Machine-learning estimates for possibly hypothetical materials:

ZnSiSeO$_{6}$ (space group P312, trigonal) / ML-r²SCAN / incompressibility: 184 GPa
Al$_{3}$SbAs$_{2}$ (space group Imm2, orthorhombic) / ML-r2SCAN+rVV10 / incompressibility: 70 GPa
Bi$_{3}$ZnTi$_{3}$Th$_{6}$ (space group R3m, rhombohedral) / ML-r²SCAN / incompressibility: 75 GPa
Y3Pd2Si9 (space group Immm) / ML-r²SCAN / incompressibility: 111 GPa
NbScZrSr$_{3}$O$_{8}$ (space group P4mm, tetragonal) / ML-r²SCAN / incompressibility: 153 GPa
AuRh$_{6}$Ni$_{12}$Fe$_{3}$Zn$_{2}$ (space group R$\bar{3}$m, rhombohedral) / ML-r²SCAN / incompressibility: 207 GPa
ZnCuCaSi$_{2}$ (space group I$\bar{4}$m2, tetragonal) / ML-r²SCAN / incompressibility: 90 GPa
C$_{16}$H$_{26}$NiO$_{2}$S$_{4}$ (space group P$\bar{1}$, triclinic) / ML-r2SCAN+rVV10 / incompressibility: 11.7 GPa
TiScN$_{2}$ (space group P4/mmm, tetragonal) / ML-r2SCAN+rVV10 / incompressibility: 260 GPa
Sn$_{3}$O$_{2}$Se (space group P$\bar{3}$m1, trigonal) / ML-r²SCAN / incompressibility: 34.1 GPa
SrNi2SbO6 (space group P1) / ML-r2SCAN+U / incompressibility: 140 GPa
GaPr$_{3}$ (space group Pm$\bar{3}$m, cubic) / ML-r²SCAN / incompressibility: 43.4 GPa
Zr5In2Te2 (space group Cmce) / ML-r²SCAN / incompressibility: 95 GPa
CuMg$_{2}$Li$_{2}$ (space group R$\bar{3}$m, rhombohedral) / ML-r²SCAN / incompressibility: 38.4 GPa
BeInAsS (space group R3m) / ML-r²SCAN / incompressibility: 67 GPa
InZnRhMg (space group F$\bar{4}$3m, cubic) / ML-r²SCAN / incompressibility: 112 GPa